A fitted model's guesses for materials that may not exist (not simulated directly).

Calculations on CaGd4Si3O13 (#173) with ML-r2SCAN meta-GGA yield a CBM effective mass of 22.5 m_0.

Calculations on Sc2VB2SO11 (#2) with ML-r2SCAN+rVV10 yield a CBM effective mass of 13.1 m_0.

With ML-r2SCAN meta-GGA, we obtain for NaBiOsO6 (P312) a CBM effective mass of 1.12 m_0.

With ML-r2SCAN+rVV10, we obtain for C15H14BrMnN2O3S (#2) a CBM effective mass of 10.7 m_0.

Calculations on Cs2Rb3NaCl6 (C2/m) with ML-r2SCAN+rVV10 yield a CBM effective mass of 0.43 m_0.

With ML-r2SCAN+rVV10, we obtain for B11H17HfO3S (#2) a CBM effective mass of 5.8 m_0.

With ML-r2SCAN+rVV10, we obtain for C14H32Br6P2Se (P-1) a CBM effective mass of 3.3 m_0.

With ML-r2SCAN+rVV10, we obtain for YBiO2Br2 (#99) a CBM effective mass of 0.37 m_0.

With ML-r2SCAN+U, we obtain for NiMnV4O12 (C2) a CBM effective mass of 6.5 m_0.

Calculations on Al2Ga4Sn3Te3 (P-1) with ML-r2SCAN+rVV10 yield a CBM effective mass of 0.166 m_0.

Calculations on TbAgS2 (#109) with ML-r2SCAN meta-GGA yield a CBM effective mass of 0.32 m_0.

Calculations on Cs2ThBr2Cl4 (#12) with ML-r2SCAN+rVV10 yield a CBM effective mass of 11.3 m_0.

With ML-r2SCAN+rVV10, we obtain for C8H7N3 (#14) a CBM effective mass of 4.9 m_0.

Calculations on Cs2MoO2S2 (#15) with ML-r2SCAN+rVV10 yield a CBM effective mass of 2.46 m_0.

With ML-r2SCAN+U, we obtain for MnRhPO6 (#102) a CBM effective mass of 2.12 m_0.

With ML-r2SCAN+rVV10, we obtain for C2H9N4NaO3S (#2) a CBM effective mass of 5.3 m_0.